{"formula": "GaZn2LiS4", "sg": "I-42m, No. 121", "xc": "ML-r2SCAN", "electronic contribution to the dielectric constant": 5.01}
{"formula": "Zn4Be3Ca2Cl18", "sg": "P2_1, No. 4", "xc": "ML-HSE06", "electronic contribution to the dielectric constant": 2.69}
{"formula": "Sb4Te3P2S16", "sg": "P-1, No. 2", "xc": "ML-HSE06", "electronic contribution to the dielectric constant": 7.21}
{"formula": "MoAl2CoN4", "sg": "Pmn21", "xc": "ML-r2SCAN", "electronic contribution to the dielectric constant": 10.4}
{"formula": "Sr4Sc2TaNbO12", "sg": "P21/c", "xc": "ML-r2SCAN", "electronic contribution to the dielectric constant": 4.44}
{"formula": "AlPaTe3", "sg": "R-3, No. 148", "xc": "ML-r²SCAN and r²SCAN+rVV10", "electronic contribution to the dielectric constant": 13.7}
{"formula": "Mn3Rb2Se4", "sg": "Ibam, No. 72", "xc": "ML-HSE06", "electronic contribution to the dielectric constant": 4.52}
{"formula": "Mg3HgSe4", "sg": "P-43m, No. 215", "xc": "ML-HSE06", "electronic contribution to the dielectric constant": 5.15}
{"formula": "SiB3P2Se2", "sg": "P-4m2, No. 115", "xc": "ML-HSE06", "electronic contribution to the dielectric constant": 7.58}
{"formula": "AlNiSm3S7", "sg": "P6_3, No. 173", "xc": "ML-r2SCAN", "clamped-ion permittivity ε_∞ computed with the r2SCAN functional": 6.70}
{"formula": "Cd4Ba3Po3O13", "sg": "P-1, No. 2", "xc": "ML-r2SCAN", "electronic contribution to the dielectric constant": 4.58}
{"formula": "WZrO4", "sg": "I4_1/amd, No. 141", "xc": "ML-HSE06", "electronic contribution to the dielectric constant": 5.72}
{"formula": "AlTaP2O12S", "sg": "Cc, No. 9", "xc": "ML-r2SCAN", "electronic contribution to the dielectric constant": 2.80}
{"formula": "Zr7As4O22", "sg": "R3, No. 146", "xc": "ML-r2SCAN", "clamped-ion permittivity ε_∞ computed with the r2SCAN functional": 4.27}
{"formula": "Ga2C2O4", "sg": "P2_1/c, No. 14", "xc": "ML-HSE06", "electronic contribution to the dielectric constant": 3.33}
{"formula": "Nb3Ta2K5O10F10", "sg": "Cm, No. 8", "xc": "ML-r2SCAN", "electronic contribution to the dielectric constant": 3.20}